Estimates, from a fitted model

# ML-estimated Debye temperature [kelvins]; ML-estimated rigidity modulus [GPa]
Au0.12Pd0.88Te2: 210 26
F2: 160 3.5
Ba3ZnPtO6: 320 46
CdLiAsO4: 370 33
TlTmS2: 210 28
AgGa3Sm3CaSb7: 230 31
Ca2CNb2N6: 440 47
NiHoSi: 340 65
Pd2CrHfBr3: 170 19
YbSn2N: 220 32
LuNi2S2C (space group I4/mmm): 320 55
YS6Sb6 (space group Cmcm): 230 21
Hf0.1Ti0.9B1.97: 1100 260
SrCr2P2: 340 41
Al4Gd: 380 44
Ca0.8Mn0.2F2: 470 39